Properties predicted by machine learning (not first-principles results).

ML-r²SCAN gives a-Fe0.7B0.19Co0.08C0.03 (remark: a learned potential made the glass) a ΔE_form of 0.05 eV/atom.
ML-r²SCAN+rVV10 with HSE06 band edges gives the GeO2(10-10) (P3_121)/InSe(0001) (P6_3/mmc) interface a valence-band offset (GeO2 minus InSe) of -3.25 eV.
ML-r²SCAN predicts that Sr2IrAu3In4 [P-4m2] has a bulk modulus K of 75 GPa.
ML-r²SCAN+rVV10 gives 1L ZrSe2 on a Zr(10-10) electrode an unrelaxed W_sep of 2.46 J/m².
ML-r²SCAN with hybrid band edges gives 4H-SiC with an a-Tm0.6P0.4O1.16N0.5 overlayer (remark: a learned potential made the glass; this method failed a lab check; 4f levels left out) a conduction band offset (Tm0.6P0.4O1.16N0.5 relative to 4H-SiC) of 1.58 eV.
ML-r²SCAN predicts that La10Zn3Au3 [Cmmm] has a heat of formation of -0.42 eV/atom.
ML-r²SCAN predicts that ZnAl14P16 [C2/m] (at a temperature of 300 K) has a lattice thermal conductivity κ_pure of isotopically pure material of 16.6 W m-1 K-1.
ML-r²SCAN predicts that La4NiO7 [C2/m] (remark: without LO-TO splitting) has a highest optical phonon frequency at Γ of 627 cm⁻¹.